Neural-network predictions (not simulated directly)

ML-r²SCAN gives the Mn2Co4B3(311) surface (space group Pmma, orthorhombic) a surface energy of 2.66 J/m². ML-r²SCAN gives the FeB4/Si (111) contact, with segregated Ag an interface energy of 1.39 J/m².